Approximate values: calculated results with some random noise added.

Estimated VBO (MgTe − CdTe) for magnesium telluride/cadmium telluride, (110) orientation, at the in-plane lattice constant of CdTe (approximate HSE06 + SOC): about -0.62 eV.
Approximate dielectric-dependent hybrid + SOC puts the VBO (KNbO₃ − K₀.₅Na₀.₅TaO₃) for KNbO3/K0.5Na0.5TaO3 on BaHf0.25Ti0.75O3(001) at 0.05 eV.
Next is Zn₀.₉₃₇₅Mg₀.₀₆₂₅S₀.₂₅Se₀.₆₂₅Te₀.₁₂₅/Zn₀.₇₅Hg₀.₂₅S, (001) orientation, at the in-plane lattice constant of ZnSe, where approximate HSE06 + SOC puts the VBO (Zn₀.₉₃₇₅Mg₀.₀₆₂₅S₀.₂₅Se₀.₆₂₅Te₀.₁₂₅ − Hg₀.₂₅Zn₀.₇₅S) at about 0.34 eV.
Entry for Ge₀.₃₁₂₅Si₀.₆₈₇₅/Sn₀.₀₆₂₅Si₀.₉₃₇₅, (001) orientation, at the in-plane lattice constant of Si: approximate HSE06 + SOC VBO (Si₀.₆₈₇₅Ge₀.₃₁₂₅ − Si₀.₉₃₇₅Sn₀.₀₆₂₅) = about 0.1 eV.
The table lists the approximate HSE06 + SOC VBO (In₀.₅Ga₀.₅P − GaAs₀.₆₈₇₅P₀.₃₁₂₅) for In0.5Ga0.5P/GaAs0.6875P0.3125 on GaAs(110) as about -0.42 eV.
If approximate HSE06 + SOC is used for Zn0.3125Cd0.5Mg0.1875Se/Zn0.125Mg0.875S0.125Se0.875 on InP(001), the resulting VBO (Zn₀.₃₁₂₅Cd₀.₅Mg₀.₁₈₇₅Se − Zn₀.₁₂₅Mg₀.₈₇₅S₀.₁₂₅Se₀.₈₇₅) is about 0.62 eV.
If you need the VBO (In₀.₁₈₇₅Al₀.₆₈₇₅Ga₀.₁₂₅N − Al₀.₂₅Ga₀.₇₅N) for In0.1875Al0.6875Ga0.125N/Al0.25Ga0.75N on GaN(10−10) (remark: this method failed a lab check: barrier for holes), approximate HSE06 + SOC gives -0.1 eV.
This section concerns germanium/silicon, (001) orientation, at the in-plane lattice constant of Si₀.₂₁₈₇₅Ge₀.₇₈₁₂₅, whose VBO (Ge − Si) in approximate HSE06 + SOC is 0.75 eV.
For a system consisting of AlSb₀.₃₁₂₅As₀.₆₈₇₅/AlSb₀.₅₆₂₅As₀.₄₃₇₅, (001) orientation, at the in-plane lattice constant of InP, the approximate HSE06 + SOC VBO (AlAs₀.₆₈₇₅Sb₀.₃₁₂₅ − AlAs₀.₄₃₇₅Sb₀.₅₆₂₅) is -0.04 eV.
If approximate HSE06 + SOC is used for In₀.₂₅Al₀.₇₅As₀.₈₁₂₅P₀.₁₈₇₅/Ga₀.₈₁₂₅Al₀.₁₈₇₅As, (001) orientation, at the in-plane lattice constant of GaAs, the resulting VBO (In₀.₂₅Al₀.₇₅As₀.₈₁₂₅P₀.₁₈₇₅ − Al₀.₁₈₇₅Ga₀.₈₁₂₅As) is -0.3 eV.
The predicted VBO (Hg₀.₃₁₂₅Zn₀.₅₆₂₅Cd₀.₁₂₅S − Al₀.₂₅Ga₀.₇₅As₀.₄₃₇₅P₀.₅Sb₀.₀₆₂₅) for Hg₀.₃₁₂₅Zn₀.₅₆₂₅Cd₀.₁₂₅S/Al₀.₂₅Ga₀.₇₅As₀.₄₃₇₅P₀.₅Sb₀.₀₆₂₅, (110) orientation, at the in-plane lattice constant of Ge, using approximate HSE06 + SOC, is -0.95 eV.
If approximate HSE06 + SOC is used for Ga₀.₁₂₅Al₀.₈₇₅Sb/indium arsenide, (001) orientation, at the in-plane lattice constant of GaSb, the resulting VBO (Al₀.₈₇₅Ga₀.₁₂₅Sb − InAs) is 0.09 eV.
For the VBO (Zn₀.₁₈₇₅Mg₀.₈₁₂₅S₀.₈₇₅Se₀.₁₂₅ − ZnS₀.₆₂₅Te₀.₃₇₅) of Zn₀.₁₈₇₅Mg₀.₈₁₂₅S₀.₈₇₅Se₀.₁₂₅/ZnTe₀.₃₇₅S₀.₆₂₅, (001) orientation, at the in-plane lattice constant of GaAs, approximate HSE06 + SOC yields -1.69 eV.
